Surrogate-model predictions

Mg3Nb6O11 (01-12)/NbRuSb (110) stack | ML-predicted r2SCAN+rVV10 | ideal work of separation: 2.17 J/m2
Li (110)/InGaAs2 (112) [zincblende (110)] stack | ML-predicted r2SCAN+rVV10 (remark: this method failed a lab check: work of separation) | ideal work of separation: 1.73 J/m2
Hf (0001)/TiW (100) [bcc (100)] stack | ML-predicted r2SCAN+rVV10 | ideal work of separation: 3.98 J/m2
I4/mcm V5Si3(101) on R-3c GaF3(01-12) | ML-predicted r2SCAN+rVV10 (remark: this method failed a lab check: work of separation) | ideal work of separation: 1.62 J/m2
Mo2B (101)/cubic La (111) stack | ML-predicted r2SCAN+rVV10 | ideal work of separation: 3.32 J/m2
R-3m Bi(0001) on R-3m La2GeI2(0001) | ML-predicted r2SCAN+rVV10 (remark: this method failed a lab check: work of separation) | ideal work of separation: 0.29 J/m2
Pm-3n V3Sn(111) on F-43m BAs(111)A | ML-predicted r2SCAN+rVV10 (remark: this method failed a lab check: work of separation) | ideal work of separation: 3.73 J/m2
Ti3Al (0001)/InF3 (01-12) stack | ML-predicted r2SCAN+rVV10 (remark: this method failed a lab check: work of separation) | ideal work of separation: 2.82 J/m2
I-42d AgAlTe2(101) on F-43m ZrCoBi(110) | ML-predicted r2SCAN+rVV10 | ideal work of separation: 1.3 J/m2
W5Si3 (110)/BaPd (010) stack | ML-predicted r2SCAN+rVV10 | ideal work of separation: 1.81 J/m2
ZnSe2 (110)/MgH2 (110) stack | ML-predicted r2SCAN+rVV10 | ideal work of separation: 0.87 J/m2
LuPd (111)/NbSe2 (0001) stack | ML-predicted r2SCAN+rVV10 | ideal work of separation: 2.26 J/m2